TlLuNi₄ (space group F-43m) features an ML-estimated lattice constant a of 7.24 ångströms.
TmH3C3O6 (space group R-3c) features an ML-estimated lattice constant a of 10.66 ångströms.